Rough figures, taken from calculations and perturbed at random.

For monolayer antimonene on Sn(100) (remark: this method failed a lab check: a barrier's change between two contacts, against spectra), the p-type Schottky barrier expected from approximate r²SCAN+rVV10 with HSE06 band edges is about 1.0 eV.
Q: What is the approximate r²SCAN with HSE06 band edges p-type Schottky barrier for Re2P on Si(110) (remark: this method failed its lab check)? A: 0.54 eV.
The approximate r²SCAN with HSE06 band edges value of the p-type Schottky barrier for a film of ZrGe on AlGaN2 (000-1) (remark: this method failed its lab check) is about 3.0 eV.
For the cubic RhSi (111)/hexagonal ScAl3C3 (0001) interface (remark: this method failed a lab check: a barrier's change between two metals on one substrate), the p-type Schottky barrier expected from approximate r²SCAN+rVV10 with HSE06 band edges is 0.12 eV.
Within the approximate r²SCAN with hybrid band edges approximation, the valence band offset (barrier for holes) for a Ge0.6Ga0.4O1.8/4H-SiC stack (remark: a learned potential made the glass) takes the value about 3.60 eV.
Property: p-type Schottky barrier; system: a film of ErAu2 on 3C-SiC (100) (remark: this method failed its lab check; 4f levels left out); approximate r²SCAN with HSE06 band edges value: 1.8 eV.
Evaluating the p-type Schottky barrier for TiAl3 on CdSe(0001) (remark: this method failed its lab check) with approximate r²SCAN with HSE06 band edges gives 2.17 eV.
For the hexagonal NbN (10-11)/orthorhombic GeS (100) interface (remark: this method failed a lab check: a barrier's change between two metals on one substrate), the p-type Schottky barrier at the approximate r²SCAN+rVV10 with HSE06 band edges level of theory is about 2.5 eV.
Approximate r²SCAN with HSE06 band edges p-type Schottky barrier for a film of VGe2 on α-Ga2O3 (0001) (remark: this method failed its lab check): 3.99 eV.
For 1L phosphorene contacted by Rh (100) (remark: the sheet didn't stay whole; this method failed a lab check: a barrier's change between two contacts, against spectra), we find the approximate r²SCAN+rVV10 with HSE06 band edges p-type Schottky barrier to be about 1.3 eV.
For the p-type Schottky barrier for a film of Pt2Si on Si (111), with Te segregation (remark: this method failed its lab check), the approximate r²SCAN with HSE06 band edges value is about 0.9 eV.
Q: What is the approximate r²SCAN with HSE06 band edges p-type Schottky barrier for a film of Dy on AlGaN2 (000-1) (remark: this method failed its lab check; 4f levels left out)? A: about 3.08 eV.
With exchange and correlation described by approximate r²SCAN with HSE06 band edges, the p-type Schottky barrier for a film of Pd2Ga on BeTe (001) (remark: this method failed its lab check) is 0.46 eV.
The short answer is that the approximate r²SCAN with HSE06 band edges p-type Schottky barrier for a film of YRh on diamond (111) (remark: this method failed its lab check) is 0.67 eV.
Estimated p-type Schottky barrier for a film of ScNi on diamond (100) (remark: this method failed its lab check) (approximate r²SCAN with HSE06 band edges): about 1.55 eV.
The approximate r²SCAN with HSE06 band edges functional places the p-type Schottky barrier for a film of PdIn on F-terminated diamond (110) (remark: this method failed its lab check) at about 4.48 eV.
Note on a film of Pd2Si on GaSb (100) (remark: this method failed a lab check: a barrier's change between two contacts on one III–V crystal; this method failed a lab check: a barrier's change between two nitrides or other such compounds on Si or Ge): p-type Schottky barrier with approximate r²SCAN with HSE06 band edges is 0.05 eV.
